Machine-learning estimates, not calculations

{"formula": "NiAl(110) on OsO2(110) (rutile structure)", "xc": "ML-r2SCAN+rVV10", "remark": "this method has passed no lab check, and failed one on pairs that react", "separation work [J/m^2]": 2.5}
{"formula": "tantalum diantimonide (201̄) [C2/m]/magnesium iodide (0001) [P3̄m1] junction", "xc": "ML-r2SCAN+rVV10", "remark": "this method failed a lab check: work of separation", "ideal work of separation (W_sep) [J/m^2]": 0.2}